| Formula | Symmetry | System | Functional | Remark | Result |
|---|---|---|---|---|---|
| Pd<sub>2</sub>ZrO<sub>6</sub> | P-3m1, no. 164 | (0001) facet | ML-r2SCAN | - | valence band maximum below the vacuum level 7.89 eV |
| solid solution of barium in cobalt at a temperature of 750 K | - | - | ML-r2SCAN | - | GB segregation free energy -2.20 eV |
| a-As<sub>54</sub>Se<sub>39</sub>Si<sub>7</sub> | - | - | ML-HSE06 | a learned potential made the glass | predicted E<sub>g</sub> excluding tail states 2.06 eV |
| GeAl<sub>2</sub>N<sub>3</sub> | Cm, no. 8 | - | ML-r²SCANh | without LO-TO splitting | maximum zone-center phonon frequency (no LO-TO splitting) 819 cm⁻¹ |
| Ni<sub>2</sub>Ga<sub>2</sub>O<sub>5</sub> | Pna2<sub>1</sub>, no. 33 | neutral oxygen vacancy (V<sub>O</sub>), O-rich limit | ML-r2SCAN | - | formation enthalpy 4.21 eV |
| BaHo<sub>2</sub>PtO<sub>5</sub> | P4/mbm, no. 127 | neutral holmium vacancy (V<sub>Ho</sub>), Ho-rich limit | ML-r2SCAN | - | formation enthalpy 10.43 eV |
| BaWTeO5Cl2 | P21/c | Te vacancy, in the growth that favours it most | ML-r²SCAN with HSE06 band edges | further charges may be stable | midgap formation energy 3.98 eV |
| Lu<sub>2</sub>W<sub>3</sub>O<sub>12</sub> | C2/c, no. 15 | - | ML-r2SCAN | - | hole eff. mass 5.4 mₑ |
| Ta<sub>2</sub>C (0001) (P-3m1)/AgGaSe<sub>2</sub> (103) (I-42d) junction | - | - | ML-r²SCAN+rVV10 | this method failed a lab check | interface separation energy 2.97 J m-2 |
| La<sub>5</sub>GaSe<sub>4</sub> | I4/m, no. 87 | - | ML-HSE06 | - | predicted VBM–CBM gap 0.00 eV |
| Li2Fe2Os2O9 | P-3c1 | - | ML-r2SCAN | - | electron band mass 3.1 mₑ |
| NaEuSi<sub>6</sub>S<sub>5</sub> | P1, no. 1 | (121) facet | ML-r2SCAN | - | surface energy per unit area 0.52 J m-2 |
| Sr<sub>0.5</sub>Ca<sub>0.5</sub>SnO<sub>3</sub>/AgNb<sub>0.25</sub>Sb<sub>0.75</sub>O<sub>3</sub> interface, (001) orientation, at the in-plane lattice constant of La<sub>0.5</sub>Bi<sub>0.5</sub>ScO<sub>3</sub> | - | - | an ML model of a dielectric-dependent hybrid + SOC | this method failed a lab check | ΔE<sub>v</sub> (Sr<sub>0.5</sub>Ca<sub>0.5</sub>SnO<sub>3</sub> relative to AgNb<sub>0.25</sub>Sb<sub>0.75</sub>O<sub>3</sub>) -1.16 eV |
| K<sub>2</sub>GeSi<sub>6</sub>O<sub>15</sub> | Pm, no. 6 | - | ML-r2SCAN | - | predicted VBM–CBM gap 5.29 eV |
| PtCoO<sub>2</sub> (0001) (R-3m)/Ti (0001) (P6<sub>3</sub>/mmc) junction | - | - | ML-r²SCAN+rVV10 | this method failed a lab check | interface separation energy 6.96 J m-2 |
| Co<sub>2</sub>Pt<sub>9</sub>Cu | P6/mmm, no. 191 | - | ML-r2SCAN | - | heat of formation -0.07 eV per atom |
| GaThTe<sub>3</sub> | R-3, no. 148 | - | ML-HSE06+D3 | - | heat of formation -0.86 eV per atom |
| ordered Sb<sub>1.5</sub>As<sub>0.5</sub>Rh | C2/c, no. 15 | - | ML-r²SCAN+rVV10 | - | ħω_p 2.49 eV |
| CsInTe<sub>2</sub> | C2/c, no. 15 | temperature: 300 | ML-r²SCAN+rVV10 | - | lattice contribution to the thermal conductivity at 300 K (directional average, single isotope per element, r2SCAN + BTE) 0.49 W/mK |
| Cr<sub>7</sub>RuN<sub>16</sub> | P-6m2, no. 187 | neutral chromium vacancy (V<sub>Cr</sub>), Cr-rich limit | ML-PBEsol | - | formation enthalpy 3.89 eV |
| Cu<sub>3</sub>VOSe<sub>3</sub> | Cm, no. 8 | tungsten dopant on a vanadium site (W<sub>V</sub>) | an ML model of the study of a defect (r²SCAN, against HSE06's band edges) | further charges may be stable | defect formation energy E<sub>f</sub> (E<sub>F</sub> at midgap, most favorable chemical potentials) 1.26 eV |
| Mn<sub>2</sub>GaCr<sub>3</sub>Se<sub>8</sub> | R-3m, no. 166 | - | ML-r²SCAN+rVV10 | - | lattice contribution to the thermal conductivity at 300 K (directional average, single isotope per element, r2SCAN + BTE) 7.7 W/mK |
| Bi<sub>62</sub>As<sub>25</sub>Ga<sub>13</sub> amorphous alloy | - | - | ML-r²SCAN+rVV10 | a learned potential made the glass | Young's modulus 30.8 GPa |
| Y<sub>3</sub>Ca<sub>3</sub>AuNi<sub>2</sub> | P-62m, no. 189 | - | ML-r2SCAN | - | bulk modulus B<sub>0</sub> 49.4 GPa |